{"formula": "Li12Mg6Cl", "sg": "R-3", "xc": "ML-DFT (r2SCAN)", "formation enthalpy [eV/atom]": -0.19}
{"formula": "Sr2Zr4Sn2Rh9", "sg": "Pmm2", "xc": "ML-DFT (r2SCAN)", "formation enthalpy [eV/atom]": -0.73}
{"formula": "Sr6Li3Ta6Si11", "sg": "Pmm2", "xc": "ML-DFT (PBEsol)", "formation enthalpy [eV/atom]": -0.41}
{"formula": "Ca3RhGe2", "sg": "Pnma", "xc": "ML-DFT (r2SCAN)", "formation enthalpy [eV/atom]": -0.69}
{"formula": "BaAg2VS4", "sg": "I222", "xc": "ML-DFT (PBEsol)", "formation enthalpy [eV/atom]": -0.92}
{"formula": "KSrAsCl6", "sg": "P1", "xc": "ML-r²SCAN+rVV10", "formation enthalpy [eV/atom]": -1.84}
{"formula": "Mg7CdCa16S24", "sg": "Pm", "xc": "ML-r²SCANh", "formation enthalpy [eV/atom]": -2.15}
{"formula": "GdRe4Au2", "sg": "Pnnm", "xc": "ML-DFT (r2SCAN)", "formation enthalpy [eV/atom]": -0.15}
{"formula": "Mn3Ti3Mo2O16", "sg": "P1", "xc": "ML-r²SCAN+U", "formation enthalpy [eV/atom]": -2.43}
{"formula": "NiWO4", "sg": "I41md", "xc": "ML-r²SCAN+U", "formation enthalpy [eV/atom]": -1.89}
{"formula": "GdTaC2", "sg": "R-3m", "xc": "ML-DFT (r2SCAN)", "formation enthalpy [eV/atom]": -0.57}
{"formula": "CoAs2Cu", "sg": "P23", "xc": "ML-DFT (r2SCAN)", "formation enthalpy [eV/atom]": -0.04}
{"formula": "Ta2SbSe2", "sg": "P21/m", "xc": "ML-r²SCAN+rVV10", "formation enthalpy [eV/atom]": -0.60}
{"formula": "Ba9Ca17MgO27", "sg": "P3m1", "xc": "ML-DFT (r2SCAN)", "formation enthalpy [eV/atom]": -2.97}
{"formula": "La2Cu3Ge3", "sg": "Pmmm", "xc": "ML-DFT (r2SCAN)", "formation enthalpy [eV/atom]": -0.48}
{"formula": "Sb2S3", "sg": "R-3m", "xc": "ML-DFT (r2SCAN)", "formation enthalpy [eV/atom]": -0.23}